# Properties predicted by machine learning for real and hypothetical materials

Calculations on rhombohedral KLaO$_{2}$ (10-14) on top of monoclinic TaON (100), fit 2 with ML-r2SCAN+rVV10 with HSE06 band edges yield a ΔE$_{c}$ (film relative to the substrate) of 2.89 eV.
With ML-r2SCAN+rVV10 with HSE06 band edges, we obtain for orthorhombic K$_{2}$Se$_{3}$ (100) on top of cubic PbTe (110), fit 2 a ΔE$_{c}$ (film relative to the substrate) of 0.26 eV.
Calculations on cubic ZnF$_{2}$ (110) on top of chalcopyrite CaGeN$_{2}$ (001), fit 2 with ML-r2SCAN+rVV10 with HSE06 band edges yield a ΔE$_{c}$ (film relative to the substrate) of -1.12 eV.
Calculations on tetragonal ZnGeP$_{2}$ (110) on top of sodalite-type Ca$_{4}$Al$_{6}$O$_{13}$ (100) with ML-r2SCAN+rVV10 with HSE06 band edges yield a ΔE$_{c}$ (film relative to the substrate) of -1.31 eV.
With ML-r2SCAN+rVV10 with HSE06 band edges, we obtain for zinc-blende ZnTe (110) on top of cubic GaN (100), fit 2 a ΔE$_{c}$ (film relative to the substrate) of 0.50 eV.
With ML-r2SCAN+rVV10 with HSE06 band edges, we obtain for tetragonal ZnGa$_{2}$Te$_{4}$ (100) on top of tetragonal SnO (001) a ΔE$_{c}$ (film relative to the substrate) of 0.39 eV.
Calculations on tetragonal HgCdTe$_{2}$ (001) [zincblende (100)] on top of Sr$_{2}$OS (001) [P4/nmm] with ML-r2SCAN+rVV10 with HSE06 band edges yield a ΔE$_{c}$ (film relative to the substrate) of -2.30 eV.
Calculations on rock-salt KF (100) on top of orthorhombic Ca$_{3}$VN$_{3}$ (100) with ML-r2SCAN+rVV10 with HSE06 band edges yield a ΔE$_{c}$ (film relative to the substrate) of 0.37 eV.
Calculations on monoclinic As$_{2}$Te$_{3}$ (001) on top of monoclinic LaNbO$_{4}$ (110) with ML-r2SCAN+rVV10 with HSE06 band edges yield a ΔE$_{c}$ (film relative to the substrate) of -2.51 eV.
Calculations on ferroelectric orthorhombic ZrO$_{2}$ (100) on top of hexagonal InGaO$_{3}$ (11-20) with ML-r2SCAN+rVV10 with HSE06 band edges yield a ΔE$_{c}$ (film relative to the substrate) of 2.00 eV.
With ML-r2SCAN+rVV10 with HSE06 band edges, we obtain for cubic Li$_{2}$Se (110) on top of tetragonal Dy$_{2}$O$_{2}$Te (103) (remark: 4f levels left out) a ΔE$_{c}$ (film relative to the substrate) of 0.89 eV.
With ML-r2SCAN+rVV10 with HSE06 band edges, we obtain for 4H-CdBr$_{2}$ (0001) on top of monoclinic Ga$_{2}$Se$_{3}$ (010) a ΔE$_{c}$ (film relative to the substrate) of -0.28 eV.
With ML-r2SCAN+rVV10 with HSE06 band edges, we obtain for cubic BN (100) on top of tetragonal AlInP$_{2}$ (100) [zincblende (110)], fit 2 a ΔE$_{c}$ (film relative to the substrate) of 2.17 eV.
Calculations on orthorhombic P (010) on top of rhombohedral Al$_{2}$O$_{3}$ (01-12) with ML-r2SCAN+rVV10 with HSE06 band edges yield a ΔE$_{c}$ (film relative to the substrate) of -4.50 eV.
With ML-r2SCAN+rVV10 with HSE06 band edges, we obtain for I4/mmm SrO2(001) on I-4 InPS4(100) a ΔE$_{c}$ (film relative to the substrate) of 2.50 eV.
Calculations on trigonal BaSb$_{2}$O$_{6}$ (11-20) on top of cubic BN (110) with ML-r2SCAN+rVV10 with HSE06 band edges yield a ΔE$_{c}$ (film relative to the substrate) of -2.84 eV.
Calculations on tetragonal InGaP$_{2}$ (001) [zincblende (100)] on top of cubic MgSe (100) with ML-r2SCAN+rVV10 with HSE06 band edges yield a ΔE$_{c}$ (film relative to the substrate) of 0.18 eV.
With ML-r2SCAN+rVV10 with HSE06 band edges, we obtain for P-3c1 Mg4Nb2O9(0001) on R-3 NiTiO3(0001) a ΔE$_{c}$ (film relative to the substrate) of 0.29 eV.
With ML-r2SCAN+rVV10 with HSE06 band edges, we obtain for anti-bixbyite Mg$_{3}$P$_{2}$ (110) on top of tetragonal BaTe$_{2}$ (112) a ΔE$_{c}$ (film relative to the substrate) of 0.18 eV.
Calculations on SnSe (100) [Pnma] on top of orthorhombic Si$_{2}$CN$_{4}$ (100) with ML-r2SCAN+rVV10 with HSE06 band edges yield a ΔE$_{c}$ (film relative to the substrate) of -2.99 eV.
With ML-r2SCAN+rVV10 with HSE06 band edges, we obtain for antifluorite Be$_{2}$C (111) on top of trigonal CaMg$_{2}$As$_{2}$ (10-11), fit 2 a ΔE$_{c}$ (film relative to the substrate) of 0.34 eV.
With ML-r2SCAN+rVV10 with HSE06 band edges, we obtain for rhombohedral Bi$_{2}$Te$_{3}$ (0001) on top of cubic Li$_{2}$AgSb (110) a ΔE$_{c}$ (film relative to the substrate) of -1.88 eV.
Calculations on Ibam SiSe2(010) on R-3m Bi2S3(0001) with ML-r2SCAN+rVV10 with HSE06 band edges yield a ΔE$_{c}$ (film relative to the substrate) of 1.98 eV.
Calculations on rock-salt LiF (100) on top of tetragonal CuBSe$_{2}$ (101) with ML-r2SCAN+rVV10 with HSE06 band edges yield a ΔE$_{c}$ (film relative to the substrate) of 4.19 eV.
With ML-r2SCAN+rVV10 with HSE06 band edges, we obtain for orthorhombic YF$_{3}$ (010) on top of orthorhombic SrZrO$_{3}$ (010) a ΔE$_{c}$ (film relative to the substrate) of 1.89 eV.
Calculations on hexagonal ZnS (0001)A [4H polytype] on top of trigonal SrMg$_{2}$Sb$_{2}$ (0001) with ML-r2SCAN+rVV10 with HSE06 band edges yield a ΔE$_{c}$ (film relative to the substrate) of 0.48 eV.
With ML-r2SCAN+rVV10 with HSE06 band edges, we obtain for P-3m1 Ba5Ta4O15(0001) on Immm CsS(010) a ΔE$_{c}$ (film relative to the substrate) of -0.48 eV.
Calculations on cubic CdTe (100) on top of monoclinic TaON (100) with ML-r2SCAN+rVV10 with HSE06 band edges yield a ΔE$_{c}$ (film relative to the substrate) of 0.57 eV.
With ML-r2SCAN+rVV10 with HSE06 band edges, we obtain for rhombohedral NaNO$_{3}$ (10-14) on top of cubic BP (110) a ΔE$_{c}$ (film relative to the substrate) of -0.17 eV.
Calculations on cubic SiC$_{2}$N$_{4}$ (110) on top of rock-salt CdO (100) with ML-r2SCAN+rVV10 with HSE06 band edges yield a ΔE$_{c}$ (film relative to the substrate) of 3.54 eV.
With ML-r2SCAN+rVV10 with HSE06 band edges, we obtain for cubic InSb (110) on top of β-Mg$_{2}$Si (110), fit 2 a ΔE$_{c}$ (film relative to the substrate) of -0.41 eV.
With ML-r2SCAN+rVV10 with HSE06 band edges, we obtain for spinel Ag$_{2}$MoO$_{4}$ (110) on top of cubic BaTe (100) a ΔE$_{c}$ (film relative to the substrate) of 0.11 eV.